Rough figures, taken from calculations and perturbed at random.

We consider tantalum hopping between interstitial positions in monoclinic Al₂O₃ (C2/m, #12, θ-phase, 5+ charge state) (remark: r2SCAN's barrier changed by +0.77 eV from the smaller supercell to the larger, so it may not be converged in the cell's size; In r2SCAN a form with the displaced host atom further from the guest, or the host further rearranged, lies up to 0.3 eV below the lowest compact form; The r2SCAN search in 240 sites also met a path whose top is at only about 2.1 eV), for which the approximate HSE06 hybrid DFT migration barrier (along [0 1 0]) is 2.8 eV.
Within approximate r2SCAN meta-GGA, the migration barrier (in all three dimensions) for carbon hopping between interstitial positions in cubic Pt (Fm-3m, #225, fcc) comes to 0.9 eV.
For the migration barrier (in all three dimensions) for Pt migration by the interstitial mechanism in C (Fd-3m, diamond-cubic, charge 0), the approximate r2SCAN meta-GGA value is 4.67 eV.
Question: For hafnium hopping between interstitial positions in rhombohedral LaAlO₃ (R-3c, #167, rhombohedral, 2+ charge state, unpaired electrons: 2) (remark: In HSE06 the form with 0 unpaired electrons is 0.05 eV lower, and its own barrier is 2.66 eV), what is the migration barrier (in all three dimensions) in approximate r2SCAN meta-GGA? Answer: 2.56 eV.
Checked the approximate HSE06 hybrid DFT migration barrier (within the (0 0 1) plane) for V(Y)-mediated Si(Y) diffusion in rhombohedral YOF (R-3m, #166, rhombohedral, 2- charge state) and got 2.71 eV.
